Estimated by a model fitted to DFT

formula & space group & case & theory & remark & result \\
\hline
monoclinic gallia & - & Li incorporated on the Ga sublattice paired with Cl incorporated on the O sublattice & estimated DFT-HSE06 & - & binding energy (positive if they attract) (Cl_O(+1) + Li_Ga(-2) → Cl_O–Li_Ga(-1)) 1.67 eV \\
monoclinic HfO2 & P21/c & N on O's site next to Sn on Hf's site & estimated DFT-HSE06 & shallow levels aren't counted & transition level above valence band (+4/+3) 1.08 eV \\
4H-SiC & P63mc & B on Si's site next to Sn on C's site & ML-predicted DFT-HSE06 & - & binding energy (positive if they attract) (B_Si(0) + Sn_C(+1) → B_Si–Sn_C(+1)) 2.89 eV \\
sapphire (aluminium oxide) & - & interstitial H paired with Li incorporated on the Al sublattice & ML-DFT-HSE06 & shallow levels aren't counted & transition level below conduction band (+1/0) 7.19 eV \\
alpha-gallium mononitride & - & interstitial F paired with Te incorporated on the N sublattice & ML-predicted DFT-HSE06 & - & binding energy (positive if they attract) (Te_N(+1) + F_i(-1) → Te_N–F_i(0)) 0.88 eV \\
diamond cubic Si & Fd-3m & P on Si's site next to interstitial Fe & surrogate DFT-HSE06 & - & binding energy (positive if they attract) (P_Si(+1) + Fe_i(+1) → P_Si–Fe_i(+2)) -0.47 eV \\
wurtzite ZnO & P63mc & Mg on Zn's site next to Ta on Zn's site & ML-estimated DFT-HSE06 & - & binding energy (positive if they attract) (Mg_Zn(0) + Ta_Zn(+2) → Mg_Zn–Ta_Zn(+2)) 0.03 eV \\
anatase TiO2 & I41/amd & Hf on Ti's site next to a vacancy of Ti & ML-DFT-HSE06 & - & binding energy (positive if they attract) (between neutral defects) 0.15 eV \\
zinc-blende cadmium(II) telluride & - & I incorporated on the Te sublattice paired with Br incorporated on the Te sublattice & ML-estimated DFT-HSE06 & - & binding energy (positive if they attract) (Fermi level at mid-gap) -0.18 eV \\
BN & F-43m & Ca on B's site next to interstitial Cu & estimated DFT-HSE06 & - & binding energy (positive if they attract) (Ca_B(-1) + Cu_i(+2) → Ca_B–Cu_i(+1)) 2.49 eV \\
tetragonal zirconium oxide & - & diffusion of Zr-site Ti via Zr vacancies, 4- charge state & surrogate DFT-r2SCAN & - & migration barrier 2.92 eV \\
diamond-cubic Ge & Fd-3m & Ag on Ge's site next to N on Ge's site & ML-estimated DFT-HSE06 & shallow levels aren't counted & transition level below conduction band (0/-1) 0.44 eV \\
α-quartz silicon(IV) oxide & P3_221 & native O interstitial paired with interstitial F & estimated DFT-HSE06 & shallow levels aren't counted & transition level above valence band (+1/0) 0.61 eV \\
2H-molybdenum(IV) sulfide & P6_3/mmc & interstitial H paired with Na incorporated on the Mo sublattice & ML-predicted DFT-HSE06 & - & binding energy (positive if they attract) (Fermi level at the valence band's top) 1.32 eV \\
C & Fd-3m & S on C's site next to Te on C's site & surrogate DFT-HSE06 & - & binding energy (positive if they attract) (between neutral defects) 2.71 eV \\
ordered Hf0.5Zr0.5O2 & Pc & interstitial Cu paired with Al incorporated on the Zr sublattice, alloy with ordered site occupancy & ML-estimated DFT-HSE06 & shallow levels aren't counted & transition level above valence band (+2/+1) 0.82 eV \\